* Mo2Ni2C(0001) surface (space group P6_3/mmc): an ML model of the study of adsorption in HSE06+D4 (starting from r2SCAN's structures) O adsorption energy (HSE06+D4) -0.48 eV
* SiCu3Bi2(20-1) surface (space group C2/m): an ML model of the study of adsorption in HSE06+D4 (starting from r2SCAN's structures) S adsorption energy (HSE06+D4) -0.54 eV
* Y4PNSe2(001) surface (space group P2/m): an ML model of the study of adsorption in HSE06 (starting from r2SCAN's structures) DFT-HSE06 adsorption energy of atomic hydrogen -0.98 eV
* LaRu2As2 (space group R-3), (21-31) surface: ML-RPBE DFT-RPBE adsorption energy E_ads of H -0.43 eV
* Co5Ga4Te2 (space group R-3m), (10-14) surface: an ML model of the study of adsorption in HSE06+D4 (starting from r2SCAN's structures) F adsorption energy (HSE06+D4) -0.40 eV
* TaTi26Ni5Ir (space group Pm), (100) surface: an ML model of the study of adsorption in HSE06 (starting from r2SCAN's structures) DFT-HSE06 adsorption energy of atomic nitrogen -3.26 eV
* CoGe2P3(010) surface (space group Cc): ML-r2SCAN r²SCAN adsorption energy of S -0.44 eV
* WHfAl(001) surface (space group I4_1md): ML-RPBE DFT-RPBE adsorption energy E_ads of H -0.59 eV